Approximate values from a learned model (not calculations)

With ML-r2SCAN meta-GGA, we obtain for Sn6Mn6Mg (space group P6/mmm) a shear modulus of 43.7 GPa.

With ML-r2SCAN+rVV10, we obtain for YB6(111) [Pm-3m] on AgCd2GaS4(100) [Pmn2_1] (remark: this method failed a lab check) a work of separation of 0.75 J/m².

Calculations on Sr2PtMgSn2 (space group P-6m2) with ML-r2SCAN meta-GGA yield a shear modulus of 23.7 GPa.

Calculations on the (112) surface of Bi33RaIn34O (space group P1) with an ML model of the study of adsorption in HSE06+D4 (starting from r2SCAN's structures) yield an adsorption energy of S by HSE06+D4 of -0.77 eV.

With ML-r2SCAN meta-GGA, we obtain for Au5GaAl4TiSr (space group R3m) a shear modulus of 37.3 GPa.

Calculations on amorphous Si0.74W0.26O2.26 with ML-r2SCAN+rVV10 (remark: a learned potential made the glass) yield a Young's modulus of 50.7 GPa.

Calculations on Li2ZrF6(10-10) [P-31m] deposited on Cu2O(110) [Pn-3m] with ML-r2SCAN+rVV10 with HSE06 band edges yield a valence offset (film less substrate) of -6.02 eV.

With ML-r2SCAN+rVV10, we obtain for the Ru(10-10)/monolayer α-In2Se3 (tetrahedral In down) junction a unrelaxed work of separation of 4.29 J/m².